* CaNi5As3 (space group Cmcm): ML-r²SCAN plasma frequency 2.6 eV
* Cr2IrSe5 (111) surface (space group P-1): ML-r²SCAN work function 5.3 eV
* barium bromoiodide (110) surface (space group Pccm): ML-r2SCAN+rVV10 surface energy 0.3 J/m²
* non-crystalline tin gallium zirconium oxide (Sn0.66Ga0.21Zr0.13O1.895): ML-r²SCAN (remark: a learned potential made the glass) static dielectric constant 15
* Si0.75Ge0.1875Sn0.0625–GeSn (Sn fraction 0.0625) heterointerface, strained to Si0.75Ge0.25 (001): ML-HSE06+SOC (remark: this method failed a lab check) hole barrier from the first layer into the second -0.8 eV
* CaBe2Se3 (010) surface (space group Cc): an ML model of the study of adsorption in HSE06 (starting from r2SCAN+rVV10's structures) adsorption energy of S by HSE06 0.2 eV
* Cr(100) contact to 1L-SnS: ML-r2SCAN+rVV10 with HSE06 band edges (remark: this method failed a lab check) electron barrier 0.8 eV
* Fe5CoAl2 (space group Pbam), (041) surface: ML-r²SCAN adsorption energy of H by r2SCAN -0.9 eV
* Zr2MnNb3 (space group R-3m), (10-11) surface: ML-r²SCAN surface energy 2.2 J/m²
* Mg3SeTe2 (10-4) surface (space group P21/m), from the bulk band edges: ML-HSE06 ionization energy 5.7 eV
* Sc2C(0001) (P-3m1)/Sb12GeO20(100) (I23) Schottky contact: ML-r2SCAN+rVV10 with HSE06 band edges (remark: this method failed a lab check) electron barrier 0.8 eV
* SrV2O6(001) (Pnma) on Na2S(111) (Fm-3m): ML-r2SCAN+rVV10 with HSE06 band edges valence offset (film less substrate) -2.6 eV
* ScGaO3 (space group Pnma), O diffusion via vacancies, ion charge: -2, path: the easiest: ML-HSE06 on a learned potential's paths migration barrier 0.6 eV
* Cc Cu2SiS3(010) on P42/mnm SnO2(100): ML-r2SCAN+rVV10 (remark: this method failed a lab check) work of separation 1.0 J/m²
* non-crystalline aluminum silicon strontium oxide (Al0.43Si0.31Sr0.26O1.525): ML-r²SCAN (remark: a learned potential made the glass) estimated gap with tail states 4.2 eV
* non-crystalline Se-Sb-Ge-Ga (9 at.% Sb, 7 at.% Ge and 7 at.% Ga, balance Se): ML-r2SCAN+D3 (remark: a learned potential made the glass) formation energy -0.1 eV/atom
* MgBeSn2P4 (space group I-4), interstitial H: an ML model of the study of a defect (r2SCAN+rVV10, against HSE06's band edges) (remark: further charges may be stable) defect's formation energy in mid-gap, under the growth that favours it 1.5 eV
* crystalline Ti3HfC4 gate electrode on a-ZrO2: ML-r²SCAN (remark: a learned potential made the glass) unrelaxed work of separation 2.0 J/m²
* CuBi3 (0001) surface (space group R-3m): ML-r2SCAN+rVV10 surface energy 0.4 J/m²
* Mn2Sc3Cr(PO4)6 (space group P1): ML-HSE06 shear modulus 48 GPa
* YKO2 (space group R-3m): an ML model of an optimally tuned hybrid estimated band gap 6.8 eV
* PrAlO3(10-14) (R-3c) on Ge(110) (Fd-3m): ML-r2SCAN+rVV10 with HSE06 band edges (remark: 4f levels left out) valence offset (film less substrate) -4.4 eV
* Ta16ZnC12S3 (space group Pm-3m), C and S on each other's sites, charge: 0: ML-r²SCAN energy to exchange two nearby atoms 2.2 eV
* MgAg(110) (Pm-3m)/Bi2Te3(0001) (R-3m) Schottky contact: ML-r2SCAN+rVV10 with HSE06 band edges (remark: this method failed a lab check) electron barrier -0.9 eV
* SrSe(100) (Fm-3m) on PdF4(110) (Fdd2): ML-r2SCAN+rVV10 with HSE06 band edges valence offset (film less substrate) 1.7 eV
* La12Ge2PbSe3S6 (space group P2/m): ML-r²SCAN estimated band gap 0.0 eV
* Ti6NiMo4 (space group Cmcm): ML-r²SCAN bulk modulus 170 GPa
* Ca2Co3RhSi4 (space group P-4m2): ML-r²SCAN bulk modulus 120 GPa
* non-crystalline Ba32.9Al18.5O24.3N24.3: ML-r2SCAN with HSE06's shift (remark: a learned potential made the glass; this method failed a lab check) estimated Tauc gap 2.6 eV
* C17H17BrClNO3 (space group P-1): ML-r2SCAN+rVV10 and HSE06 electronic permittivity 2.9
* ErSi on H-terminated diamond(001): ML-r2SCAN with HSE06 band edges (remark: this method failed a lab check; 4f levels left out) electron barrier 3.9 eV
* LaInSb2O8 (space group P-3m1): ML-HSE06 estimated band gap 3.9 eV